ML estimates for known or invented materials:

ML-r²SCAN+rVV10 predicts that Ti₃In₂BiTe₃Mo₃ in P6₃/m, No. 176 has a formation energy of -0.35 eV/atom.